Surrogate-model predictions

{"formula": "monoclinic hafnium(IV) oxide", "sg": "P21/c", "case": "lithium–carbon defect pair (Li_i–C_i)", "xc": "ML-predicted HSE06", "association energy for (C_i-Li_i)••••• from C_i•••• + Li_i• (positive means attraction) [eV]": -0.58}
{"formula": "β-carborundum", "case": "aluminum–aluminum defect pair (Al_C–Al_C)", "xc": "estimated HSE06", "association energy for neutral defects (positive means attraction) [eV]": 1.02}